Pd2GeO5 (C2/c) by ML-r2SCAN+U → ρλ 141 ×10⁻¹⁶ Ω m²